# Predictions of a model fitted to DFT for materials that may not exist

1. Ag2As4LiNa2P3(320) slab [#33], from the bulk band edges: ML-HSE06 valence band maximum below the vacuum level 4.63 eV
2. CdCrF6K(10-10) slab [#163], from the bulk band edges: ML-HSE06 valence band maximum below the vacuum level 7.30 eV
3. ordered InSe0.75S0.25(10-10) slab [#186], from the bulk band edges: ML-HSE06 valence band maximum below the vacuum level 5.41 eV
4. AgF4Y(112) slab [#140], from the bulk band edges: ML-HSE06 valence band maximum below the vacuum level 7.67 eV
5. MgNi2Sb2Ti(110) slab [#122], from the bulk band edges: ML-r2SCAN+rVV10 valence band maximum below the vacuum level 4.25 eV
6. Ge3O8Zn2(110) slab [#212], from the bulk band edges: ML-HSE06 valence band maximum below the vacuum level 9.01 eV
7. MnPtCl6 [R-3], (01-12) surface, from the bulk band edges: ML-r2SCAN valence band maximum below the vacuum level 7.41 eV
8. K2NaF4·H2O(101) slab [#55], from the bulk band edges: ML-HSE06 valence band maximum below the vacuum level 7.66 eV
9. HgGeO3 [C2/m], (001) surface, from the bulk band edges: ML-HSE06 valence band maximum below the vacuum level 7.07 eV
10. SSe3Sr6Te2(512) slab [#12], from the bulk band edges: ML-r2SCAN+rVV10 valence band maximum below the vacuum level 4.58 eV
11. Se(10-11) slab [#148], from the bulk band edges: ML-HSE06 valence band maximum below the vacuum level 5.65 eV
12. AcCs3KLu3Te8(0001) slab [#166], from the bulk band edges: ML-HSE06 valence band maximum below the vacuum level 1.82 eV
13. Co3MnO8 [P63mc], (0001) surface, from the bulk band edges: ML-r2SCAN+U valence band maximum below the vacuum level 8.01 eV
14. Lu2Cu3GaO6 [P63/mcm], (11-20) surface, from the bulk band edges: ML-HSE06 valence band maximum below the vacuum level 5.20 eV
15. O6RuSi(101) slab [#5], from the bulk band edges: ML-r2SCAN+rVV10 valence band maximum below the vacuum level 8.35 eV
16. GaSb(110) slab [#216], from the bulk band edges: ML-r2SCAN+rVV10 valence band maximum below the vacuum level 4.66 eV
17. SrCaCu(PO4)2 [P-1], (010) surface, from the bulk band edges: ML-r2SCAN valence band maximum below the vacuum level 6.52 eV
18. HfHg2O4(001) slab [#91], from the bulk band edges: ML-r2SCAN valence band maximum below the vacuum level 6.25 eV
19. BaCrO4(100) slab [#14], from the bulk band edges: ML-r2SCAN valence band maximum below the vacuum level 7.02 eV
20. AlCu3O6SnZn(111) slab [#5], from the bulk band edges: ML-r2SCAN valence band maximum below the vacuum level 5.03 eV
21. BaAlO(BO3) [Cccm], (010) surface, from the bulk band edges: ML-HSE06 valence band maximum below the vacuum level 6.05 eV
22. Fe2Li3O5(111) slab [#15], from the bulk band edges: ML-HSE06 valence band maximum below the vacuum level 5.61 eV
23. cubic double perovskite MoNiO6Sr2(111) slab, from the bulk band edges: ML-HSE06 valence band maximum below the vacuum level 5.50 eV
24. Si6IrO12 [R-3], (11-20) surface, from the bulk band edges: ML-r2SCAN valence band maximum below the vacuum level 5.44 eV